Surrogate-model predictions

surrogate HSE06 run on monoclinic hafnium oxide [#14], Nb_Hf–B_Hf center finished: pair binding energy (neutral pair from neutral constituents, positive means attraction) = 3.34 eV